## VO(NbO4) (space group P4/n)
ML-r2SCAN results
electronic part of the relative permittivity (εel): 5.14